Neural-network predictions for real and hypothetical materials

We ran ML-r²SCAN+rVV10 on amorphous Ge79B21 oxide (remark: a learned potential made the glass) and found that its Young's modulus is 40.3 GPa.
When a (10-2)-oriented Ca2CrTeO6 surface (space group #14) (from the bulk band edges) is calculated with ML-r²SCAN+U, the ionization potential is 3.89 eV.
When Y in Ag at 550 K is calculated with ML-r²SCAN, the free energy of segregation to grain boundaries is -0.42 eV.
We ran ML-r²SCAN on Ti3Ca4W3B8C4O2 (space group P-6m2) and found that its bulk modulus is 209 GPa.
We ran ML-r²SCAN on a-La<sub>2</sub>O<sub>3</sub>-HfO<sub>2</sub>-SiO<sub>2</sub> (35.7 mol% HfO<sub>2</sub> and 9.3 mol% SiO<sub>2</sub>, balance La<sub>2</sub>O<sub>3</sub>) (remark: a learned potential made the glass) and found that its static dielectric constant is 23.5.
When the neutral oxygen vacancy (VO) in cubic BaBi<sub>4</sub>Cu<sub>3</sub>O<sub>12</sub> (space group Im-3) (O-rich conditions) is calculated with ML-r²SCAN, the formation energy is 1.50 eV.
We ran ML-r²SCAN+rVV10 with HSE06 band edges on P63/mmc Os(0001) on I4/mcm KN3(001) (remark: this method failed a lab check) and found that its electron barrier is 3.36 eV.
When a (110)-oriented orthorhombic Ag<sub>3</sub>SO<sub>4</sub> surface (space group Cmce) (from the bulk band edges) is calculated with ML-HSE06, the ionization potential is 6.17 eV.